Estimates, from a fitted model

Columns: ML-estimated bulk modulus K [GPa]; ML-estimated Hill shear modulus [GPa]
Ta3Si4 = 203 130
NaSnF5 = 28.1 16
Fe4Ti2Pr2O11 = 140 63
Fe0.32Pt0.68 = 242 90
La0.89Fe3.95Sb12.02Ru0.05 = 91 59
Ta0.99Sb0.01O0.89N = 299 140
ZnSb2S6 = 31.2 17
Cs0.98Rb0.02NiCl3 = 21.8 10
Ti3Si0.2Ge0.8C2 (P63/mmc) = 182 130
V3P2O9 = 99 58
Ge0.1Ni1.9Pt7 = 260 80
Tl2Rb6Se3I20 = 12.6 5.6
AlTi6PC4 = 177 140
nickel dioxide = 75 55
MgCo6O8 = 192 70
Ce2GaBiPd2 = 76 30